Estimated by a model fitted to DFT

crystal  space group  system  theory  remark  result
4H-SiC  -  interstitial fluorine neighboring substitutional indium on the silicon site  ML-hybrid DFT (HSE06)  shallow levels aren't counted  E(-2/0) - E_VBM 1.39 eV
diamond cubic Si  Fd-3m  Zn on Si's site next to interstitial N  ML-predicted hybrid DFT (HSE06)  shallow levels aren't counted  E(-1/0) - E_VBM 0.48 eV
HfO₂  Pca2₁  hafnium monovacancy neighboring substitutional yttrium on the hafnium site  surrogate hybrid DFT (HSE06)  shallow levels aren't counted  E(-3/-2) - E_VBM 2.01 eV
C-type Y₂O₃  -  substitutional niobium on the yttrium site neighboring substitutional carbon on the oxygen site  surrogate hybrid DFT (HSE06)  shallow levels aren't counted  E(0/+1) - E_VBM 3.1 eV
beta-Ga₂O₃  C2/m  substitutional phosphorus on the gallium site neighboring substitutional aluminum on the gallium site  ML-hybrid DFT (HSE06)  shallow levels aren't counted  E(0/+2) - E_VBM 3.69 eV